Estimates for ideal, clean interfaces

Task: estimate the ML-estimated r2SCAN+rVV10 result for Aem2 Ta3S2(010) on Fd-3m Si(110) (remark: this method failed a lab check: work of separation).
Answer: ideal work of separation 0.85 J/m2

Q: What does ML-estimated r2SCAN+rVV10 give for P-6m2 WC(10-10) on P42/nmc HgI2(001) (remark: this method failed a lab check: work of separation)?
A: The ideal work of separation is 0.42 J/m2.

Q: What does ML-estimated r2SCAN+rVV10 give for orthorhombic CdP2 (100) deposited on cubic CuCl (100)?
A: The ideal work of separation is 0.93 J/m2.

Q: What does ML-estimated r2SCAN+rVV10 give for Fd-3m LiGa(111) on F-43m InP(111)B (remark: this method failed a lab check: work of separation)?
A: The ideal work of separation is 1.49 J/m2.

Q: What does ML-estimated r2SCAN+rVV10 give for Pm-3m PrHg(110) on P21/c ZnAs2(100) (remark: this method failed a lab check: work of separation)?
A: The ideal work of separation is 1.36 J/m2.

Task: estimate the ML-estimated r2SCAN+rVV10 result for Fm-3m Co2FeSi(110) on Pm-3m NbRh3(100).
Answer: ideal work of separation 5.03 J/m2

Q: What does ML-estimated r2SCAN+rVV10 give for cubic HfC (100) deposited on tetragonal Ta2Si (211)?
A: The ideal work of separation is 2.81 J/m2.

Q: What does ML-estimated r2SCAN+rVV10 give for orthorhombic HfSi (001) deposited on hexagonal ZnO (11-20) (remark: this method failed a lab check: work of separation)?
A: The ideal work of separation is 1.8 J/m2.